# Estimates from a network trained on simulations (not calculations)

ML-r2SCAN run on Ba₄In₂Te₂S₅ (P4/mbm, #127) finished: crystallographic density Dx = 5.0 g cm⁻³
ML-r²SCAN+U run on Li₂CuTiO₄ (I4̄m2, #119) finished: crystallographic density Dx = 4.5 g cm⁻³